Approximate values from a learned model for materials that may not exist.

crystal & theory & remark & electron barrier [eV] \\
\hline
Au (110) (Fm$\bar{3}$m)/SiC$_2$N$_4$ (100) (Pn$\bar{3}$m) interface, lattice match 2 & ML-r2SCAN+rVV10 with HSE06 band edges & this method failed a lab check & 3.76 \\